The following values are all machine-learning estimates of the named functional's results, rather than calculations or measurements. Some random noise has been added.

According to surrogate HSE06, the sequential binding energy (energy with which the preformed neutral cluster holds one further neutral interstitial) for the complex formed when an interstitial C atom joins a dopant-vacancy complex of composition B4V in germanium equals about 3.8 eV.
Modelling the complex formed when a single H interstitial joins the vacancy-dopant cluster PV in silicon with surrogate HSE06, one finds that the capture energy (drop in energy on adding one neutral interstitial to the neutral cluster) is about 2.59 eV.
Within the surrogate HSE06 approximation, the pair stabilization energy (energy saved by combining two neutral defects into a neutral complex) for interstitial Sc as a nearest neighbour of a single Y atom replacing Si in SiGe, ordered as zinc blende (the real alloy is random) takes the value 2.69 eV.
The table lists the surrogate HSE06 binding energy (energy released when two neutral defects form a neutral pair) for a complex of Cr substituting for Si and an extra H atom between lattice sites at nearest-neighbour separation in SiGe (F-43m) as 1.9 eV.
In this work, the complex binding energy (sum of the two neutral formation energies minus that of the neutral pair) for O at a site normally held by Si next to the Zr_i defect in Si (Fd-3m) at the surrogate HSE06 level is 2.8 eV.
Note on the first-neighbour pair formed by a single Re atom replacing Si and the V_Ge defect in SiGe, ordered as zinc blende (the real alloy is random): binding energy (cost of moving the two defects far apart, all species neutral) with surrogate HSE06 is about 2.32 eV.
For a single vanadium interstitial and Ti substituting for Si on neighbouring sites in silicon (remark: all defects neutral), the surrogate HSE06 binding energy is about 1.3 eV.
In the surrogate HSE06 description of one W atom in an interstitial position immediately neighbouring a single Ni interstitial in silicon, the pair binding strength (energy by which the neutral pair lies below its separate neutral constituents) is 1.0 eV.
The surrogate HSE06 prediction for the pair binding energy (energy of the isolated neutral defects minus that of the neutral pair) of interstitial Pd with one Y atom in place of a host Ge atom as its nearest neighbour in SiGe, ordered as zinc blende (the real alloy is random) is 2.0 eV.
Surrogate HSE06 puts the neutral complex binding energy for Si (Fd-3m) containing Cr at a site normally held by Si and S at a site normally held by Si as nearest neighbours at 2.5 eV.
The surrogate HSE06 functional places the pair binding energy (neutral charge states, negative if unbound) for the first-neighbour pair formed by an interstitial N atom and the Ca_Si substitutional defect in SiGe at about 1.7 eV.
Next is the vacancy-centred Be3V cluster in silicon after capturing F at an interstitial site (remark: all defects neutral), where surrogate HSE06 puts the binding energy of the added interstitial at 3.35 eV.
The surrogate HSE06 pair dissociation energy (energy needed to split the neutral pair into isolated neutral defects) for Cu occupying one Ge site directly beside a single C atom replacing Ge in SiGe (F-43m) is 0.1 eV.
Modelling one Ga atom in place of a host Si atom and one Sb atom in place of a host Ge atom in adjacent positions in the SiGe (F-43m) lattice (remark: all defects neutral) with surrogate HSE06, one finds that the defect-defect binding energy is 1.5 eV.
